These calculated values have been blurred a little, so none is exact.

[approximate r2SCAN with HSE06 band edges] The hole injection barrier for a Cu/O-terminated diamond(001) Schottky junction (remark: this method failed its lab check) is about 1.87 eV.
For the E$_v$(ZnAl$_2$S$_4$) - E$_v$(In$_2$O$_3$) of ZnAl$_2$S$_4$(100) on In$_2$O$_3$(100), approximate r2SCAN+rVV10 with HSE06 band edges yields about 2.17 eV.
If you need the hole injection barrier for a NbGe$_2$/N-terminated diamond(110) Schottky junction (remark: this method failed its lab check), approximate r2SCAN with HSE06 band edges gives 2.19 eV.
The barrier to migration in the [1 0 1] direction that approximate hybrid DFT (HSE06) assigns to Ga$_{i}$ diffusion in ZrO$_2$ (P2$_1$/c, monoclinic, singly positive) is about 2.27 eV.
What does approximate hybrid DFT (HSE06) give for the highest transition state energy for dopant hopping of F migration by the vacancy mechanism in Sc2O3 (Ia-3, bixbyite, on O's site, paired with a vacancy of O, charge +1) (remark: At the highest saddle the closed shell isn't the lowest electronic state)? 2.33 eV.
Property: interface segregation energy with respect to a bulk-like site in Si$_{0.5}$Ge$_{0.5}$; system: H as an interstitial at the interface of Si0.5Ge0.5 on Si(111) (1.95×10¹⁴ per cm²) (remark: the alloy is an ordered stand-in); approximate DFT (r2SCAN) value: about -0.07 eV.
In this work, the E$_v$(CdS) - E$_v$(CaMg$_2$As$_2$) for hexagonal CdS(10-10) on CaMg$_2$As$_2$(10-11) at the approximate r2SCAN+rVV10 with HSE06 band edges level is about -0.70 eV.
For Mo$_{i}$ diffusion in YF$_3$ (Pnma, orthorhombic, doubly positive, unpaired electrons: 2), we find the approximate hybrid DFT (HSE06) barrier to migration in the [0 1 0] direction to be about 2.0 eV.
